Surrogate-model predictions

{"compound": "silicon", "system": "single Mg atom replacing Si immediately neighbouring the Ge-on-Si substitution", "method": "estimated HSE06", "pair binding energy at total charge -1 [eV]": 0.2}
{"compound": "alpha-Al2O3", "system": "Se on the O sublattice with Ti on the Al sublattice as its nearest neighbour", "method": "estimated HSE06", "binding energy (positive if they attract) (Fermi level at the conduction band's bottom) [eV]": 0.41}